Estimates, from a fitted model

The ML-estimated C_11 of MnCu2Si is usually quoted as 137 GPa.
Typical value at room temperature, ML-estimated C11 of LuRb3F6: 82 GPa